Ta2Nb4Si5 (space group Ibam) by ML-r2SCAN → B$_0$ 207 GPa